Values estimated by a neural network for materials that may not exist:

Q: What does ML-r²SCAN+rVV10 give for Mg(0001) (P6_3/mmc) deposited on HfSe3(101) (P2_1/m), fit 2 (remark: this method failed a lab check)?
A: The work of separation (WoS) is 1.22 J m-2.

Q: What does ML-r²SCAN+rVV10 give for Fm-3m Na2Te(110) on Fd-3m Fe3O4(111) (remark: this method failed a lab check)?
A: The work of separation (WoS) is 1.05 J m-2.

Q: What does ML-r²SCAN+rVV10 give for LaAlO3(0001) (R-3c) deposited on SrH2(100) (Pnma) (remark: this method failed a lab check)?
A: The work of separation (WoS) is 1.54 J m-2.

Task: estimate the ML-r²SCAN+rVV10 result for XeF3(010) (P2_1/c) deposited on TeO2(101) (P4_12_12) (remark: this method failed a lab check).
Answer: work of separation (WoS) 0.30 J m-2

Q: What does ML-r²SCAN+rVV10 give for Pt(111) (Fm-3m) deposited on Bi(0001) (R-3m), fit 2 (remark: this method failed a lab check)?
A: The work of separation (WoS) is 1.90 J m-2.

Q: What does ML-r²SCAN+rVV10 give for Li(110) (Im-3m) deposited on Ru(0001) (P6_3/mmc), fit 2 (remark: this method failed a lab check)?
A: The work of separation (WoS) is 2.50 J m-2.

Task: estimate the ML-r²SCAN+rVV10 result for LiO(0001) (P6_3/mmc) deposited on AgGaS2(101) (I-42d) (remark: this method failed a lab check).
Answer: work of separation (WoS) 0.65 J m-2

Q: What does ML-r²SCAN+rVV10 give for LaInO3(001) (Pnma) deposited on TiS3(001) (P2_1/m) (remark: this method failed a lab check)?
A: The work of separation (WoS) is 0.41 J m-2.

Q: What does ML-r²SCAN+rVV10 give for Ta6S(10-1) (C2/c) deposited on CaO(100) (Fm-3m) (remark: this method failed a lab check)?
A: The work of separation (WoS) is 1.43 J m-2.

Q: What does ML-r²SCAN+rVV10 give for BeO2H2(001) (P2_12_12_1) deposited on ZnTe(110) (F-43m) (remark: this method failed a lab check)?
A: The work of separation (WoS) is 0.34 J m-2.

Task: estimate the ML-r²SCAN+rVV10 result for ThCu2P2(0001) (P-3m1) deposited on GaAs(111)B (F-43m), fit 2 (remark: this method failed a lab check).
Answer: work of separation (WoS) 1.23 J m-2

Task: estimate the ML-r²SCAN+rVV10 result for NbO(100) (Pm-3m) deposited on MgPd(110) (Pm-3m) (remark: this method failed a lab check).
Answer: work of separation (WoS) 2.65 J m-2

Task: estimate the ML-r²SCAN+rVV10 result for Immm K2PtS2(011) on P4/nmm LaCuOSe(100) (remark: this method failed a lab check).
Answer: work of separation (WoS) 0.67 J m-2

Q: What does ML-r²SCAN+rVV10 give for AlGaN2(110) (Pmc2_1) [wurtzite (10-10)] deposited on C(111) (Fd-3m) (remark: this method failed a lab check)?
A: The work of separation (WoS) is 4.04 J m-2.

Q: What does ML-r²SCAN+rVV10 give for I4/mmm MoSi2(001) on Pnma BeAl2O4(100) (remark: this method failed a lab check)?
A: The work of separation (WoS) is 1.82 J m-2.

Q: What does ML-r²SCAN+rVV10 give for NaF(100) (Fm-3m) deposited on B6As(0001) (R-3m) (remark: this method failed a lab check)?
A: The work of separation (WoS) is 0.30 J m-2.